# Estimates from a network trained on simulations for real and hypothetical materials (not first-principles results)

We ran ML-r2SCAN on Cl in Al at 650 K and found that its intergranular segregation free energy is -1.41 eV. When a-Ge17As16Se67 (at.%) is calculated with ML-r2SCAN (remark: a learned potential made the glass), the static k value is 8.7. We ran ML-r2SCAN+rVV10 with HSE06 band edges on Pb(001)/fluorite-structured CaF2(111) and found that its n-type SBH is 3.69 eV. When the Zn2SnGeN4 (1 1 0) surface (space group Pc) is calculated with ML-r2SCAN+rVV10, the ionization energy is 5.51 eV.